MgSiAsP [I2_12_12_1], (102) slab / an ML model of the study of adsorption in HSE06+D4 (starting from r2SCAN+rVV10's structures) / HSE06+D4 adsorption energy of hydrogen: -0.30 eV
Ga2B3As3P2 [P-1] / ML-r2SCAN+rVV10, averaged at 300 K / avg. m_h*: 0.34 mₑ
germanium-arsenic-tellurium-selenium glass (19 at.% Ge, 8 at.% As, 18 at.% Te and 55 at.% Se) / an ML model of a learned potential / mass per unit volume: 4.34 g/cc
Na3EuTi2Nb2O12 [P1] / ML-G0W0 from HSE06 with spin-orbit coupling / estimated band-gap energy: 3.58 eV